{"formula": "MgZr5In6", "sg": "C2/m", "xc": "ML-r2SCAN", "plasma frequency [eV]": 3.39}
{"formula": "Rb2O(110) (Fm-3m)/BaTiF6(11-20) (R-3m)", "xc": "ML-r2SCAN+rVV10 with HSE06 band edges", "valence offset (film less substrate) [eV]": 5.53}
{"formula": "ZrAsSe2", "sg": "P1", "xc": "ML-r2SCAN", "electron effective mass [electron masses]": 0.55}
{"formula": "NbCrMnO6", "sg": "P312", "case": "F-for-O substitution (FO), in the growth that favours it most", "xc": "ML-r2SCAN with HSE06 band edges", "remark": "further charges may be stable", "formation energy with Fermi level in mid gap [eV]": -0.05}
{"formula": "NH4CH2NS2", "sg": "Pca21", "xc": "ML-TASK", "estimated band gap [eV]": 3.64}
{"formula": "PdYGe", "sg": "P-62m", "case": "Ge_Pd + Pd_Ge antisite pair, charge: 0", "xc": "ML-r2SCAN", "energy to exchange two nearby atoms [eV]": 1.26}
{"formula": "Si0.09375Ge0.90625/In0.5Al0.5P, coherently strained to (110)-oriented Al0.25Ga0.75As", "xc": "ML-HSE06 with spin–orbit coupling", "remark": "this method failed a lab check", "electron barrier from the first layer into the second [eV]": 0.15}
{"formula": "InPbBe2As4", "sg": "I-4", "case": "(100) slab", "xc": "ML-r2SCAN", "adsorption energy of S by r2SCAN [eV]": -1.16}